Surrogate-model predictions

Task: estimate the ML-predicted r²SCAN+rVV10 result for TiAl3 (101) [I4/mmm]/TeO2 (100) [P4_12_12] (remark: this method failed a lab check: work of separation).
Answer: ideal work of separation (W_sep) 3.1 J/m²

Q: What does ML-predicted r²SCAN+rVV10 give for Cu3PSe4 (010) [Pmn2_1]/NaI (110) [Fm-3m]?
A: The ideal work of separation (W_sep) is 0.4 J/m².

Task: estimate the ML-predicted r²SCAN+rVV10 result for YB6 (110) [Pm-3m]/TiSi2 (001) [Fddd].
Answer: ideal work of separation (W_sep) 2.7 J/m²

Q: What does ML-predicted r²SCAN+rVV10 give for Zr3Te (110) [I-4]/Sn (100) [I4_1/amd]?
A: The ideal work of separation (W_sep) is 3.1 J/m².